| compound | symmetry | method | elastic shear modulus [GPa] |
|---|---|---|---|
| N9Sn4Ta3 | P-6m2, hexagonal | ML-r2SCAN meta-GGA | 49 |
| Ca3Cu12InSn2 | P1, triclinic | ML-r2SCAN meta-GGA | 34.9 |